At the ML-r²SCAN+rVV10 with HSE06 band edges level, the ZrN(100)/GeS monolayer junction (remark: this method failed a lab check) shows an electron barrier of 0.38 eV.
According to ML-DFT (r2SCAN), the PdBi2/Cd2SeTe(001) interface has an interface energy of 0.51 J/m².
According to ML-r²SCAN with HSE06 band edges, the Ti5Sn3/Ge(110) interface (remark: this method failed a lab check) has an electron barrier of 0.55 eV.
At the ML-r²SCAN+rVV10 level, bilayer AgTe2Br (remark: this method failed a lab check) shows a work of separation of 0.343 J/m².
According to ML-r²SCAN+rVV10 with HSE06 band edges, CuPd(110) deposited on YAlO3(010) has an electron barrier of 4.40 eV.
At the ML-r²SCAN+U level, the (110) Hg2MnTa2O8 surface in C2/c, #15 (from the bulk band edges) shows an ionization energy of 5.67 eV.
According to ML-DFT (r2SCAN), the (100) BaBi2O4 surface in Pnma, #62 has an ionization energy of 4.38 eV.
According to ML-DFT (r2SCAN), amorphous Si54O32H14 at 2.402 g/cm³ (remark: a learned potential made the glass) has a static dielectric constant of 10.2.